- BeGeTeO6 (space group P-31c), calculated at 300 K: ML-r²SCAN+U isotopically pure lattice thermal conductivity 21 W/(m K)
- barium iridium calcium boride (BaIr$_2$CaB) (space group I4mm, #107): ML-r²SCAN bulk modulus 64 GPa
- amorphous Ta$_{0.45}$Ti$_{0.25}$Ba$_{0.16}$Nb$_{0.14}$O$_{2.14}$: ML-r²SCAN with HSE06's shift (remark: a learned potential made the glass; this method failed a lab check) estimated Tauc gap 4.4 eV
- strontium lanthanum indium telluride (Sr$_2$LaInTe$_4$) (space group P2/m, #10): ML-r²SCAN+rVV10 mean electron effective mass 0.5 m_e
- BeZnSi2P4 (space group I-4), Al on Be's site, in the growth that favours it most: ML-r²SCAN with HSE06 band edges (remark: further charges may be stable) formation energy with Fermi level in mid gap -0.1 eV
- Pt$_3$Ni/HfO$_2$ stack: ML-r²SCAN (remark: a learned potential made the glass) unrelaxed work of separation 1.7 J/m²
- amorphous Ga0.8Si0.2O1.16N0.29 on monolayer WSe2: ML-r²SCAN with hybrid band edges (remark: a learned potential made the glass; this method failed a lab check) electron barrier -0.3 eV
- Ca3Al3NbSi2O14 (space group P321), F on O's site: ML-DD-RSH-CAM (remark: further charges may be stable) transition level above valence band (+1/0) 5.8 eV
- strontium scandium iridium oxide (Sr$_3$ScIr$_2$O$_9$) (space group P$\bar{3}$m1, #164): ML-r²SCAN formation energy -2.4 eV/atom
- intermetallic Tb$_{11}$Pd$_4$In$_9$ (space group Cmmm, #65): ML-r²SCAN (remark: 4f levels left out) estimated band gap 0.0 eV
- amorphous Te$_{0.55}$Ta$_{0.31}$Y$_{0.14}$O$_{2.08}$: an ML model of a learned potential density 5.4 g/cm³
- Ba$_3$La$_3$YTi$_8$Te$_{18}$ (space group Pmmm, #47): ML-r²SCAN plasma frequency 1.3 eV
- OYCu$_4$ (space group Imm2, #44): ML-r²SCAN formation energy -0.8 eV/atom
- intermetallic MgZn$_2$Ga (space group Cmcm, #63), (Mg_Ga + Ga_Mg) defect complex, charge: 0: ML-r²SCAN energy to exchange two nearby atoms 0.8 eV
- barium cobalt manganese oxide (Ba$_4$CoMn$_2$O$_9$) (space group P1, #1): ML-HSE estimated band gap 3.5 eV
- amorphous In$_{0.42}$Sn$_{0.31}$Ge$_{0.27}$O$_{1.79}$: ML-r²SCAN with HSE06's shift (remark: a learned potential made the glass; this method failed a lab check) estimated Tauc gap 2.5 eV